Estimates for ideal, clean interfaces

film of Nb2GaC(10-10) on LuNiSb(110) | surrogate r2SCAN+rVV10 (remark: this method failed a lab check: work of separation) | work of separation: 1.98 J/m²
R-3m PtCoO2(0001) on Pmn21 TaIrTe4(001) | surrogate r2SCAN+rVV10 | work of separation: 2.64 J/m²
film of FePd(101) on NbPd3(001) | surrogate r2SCAN+rVV10 | work of separation: 4.08 J/m²
Cmce CoGe2(110) on P63/mmc Ti3Al(10-10) | surrogate r2SCAN+rVV10 | work of separation: 4.04 J/m²
film of Sn(110) on HfSiO4(100) | surrogate r2SCAN+rVV10 (remark: this method failed a lab check: work of separation) | work of separation: 0.58 J/m²
La(111) on WSi-ended W5Si3(110) (W5Si3 structure) | surrogate r2SCAN+rVV10 (remark: this method has passed no lab check, and failed one on pairs that react) | work of separation: 3.01 J/m²
film of Li2O(111) on LaNbO4(010) | surrogate r2SCAN+rVV10 | work of separation: 0.53 J/m²
P-4m2 Si3Ge(112) [diamond structure (110)] on Pm-3m KMgH3(110) | surrogate r2SCAN+rVV10 | work of separation: 1.63 J/m²
R-3c Ni3C(10-14) on P63/mmc Co(0001) | surrogate r2SCAN+rVV10 | work of separation: 4.27 J/m²
film of rhombohedral LaAlO3(10-11) on trigonal La2O3(0001) | surrogate r2SCAN+rVV10 | work of separation: 1.07 J/m²
film of Rh(111) on Ti5Se4(110) | surrogate r2SCAN+rVV10 | work of separation: 2.58 J/m²
film of AuSn(0001) on In(101) | surrogate r2SCAN+rVV10 | work of separation: 1.87 J/m²
film of Th3N4(0001) on Cs2S3(110) | surrogate r2SCAN+rVV10 | work of separation: 0.43 J/m²
film of PdCoO2(01-12) on PrPt2(111) | surrogate r2SCAN+rVV10 | work of separation: 3.05 J/m²
Pm-3n Mo3Ge(100) on P63/mmc Re(0001) | surrogate r2SCAN+rVV10 | work of separation: 4.61 J/m²
Cmm2 V2MoO8(010) on R-3m NaInSe2(01-12) | surrogate r2SCAN+rVV10 | work of separation: 0.22 J/m²
P63/mmc Ti2AlN(0001) on I4/m Hf5Te4(100) | surrogate r2SCAN+rVV10 | work of separation: 2.06 J/m²
film of ThSe(100) on YZn(111) | surrogate r2SCAN+rVV10 | work of separation: 1.56 J/m²
film of β-Co(110) on GeSb2Te4(0001) | surrogate r2SCAN+rVV10 (remark: this method failed a lab check: work of separation) | work of separation: 1.74 J/m²
film of NdS(100) on Ge(100) | surrogate r2SCAN+rVV10 (remark: this method failed a lab check: work of separation) | work of separation: 1.39 J/m²
film of ScRh3(100) on Ti5Al2C3(0001) | surrogate r2SCAN+rVV10 | work of separation: 5.89 J/m²
film of RuAl(111) on AlB2(0001) | surrogate r2SCAN+rVV10 | work of separation: 5.13 J/m²
P42/mnm MnO2(110) on P-3m1 HfSe2(0001) | surrogate r2SCAN+rVV10 | work of separation: 0.37 J/m²
film of VH2(110) on CuGaS2(101) | surrogate r2SCAN+rVV10 (remark: this method failed a lab check: work of separation) | work of separation: 1.31 J/m²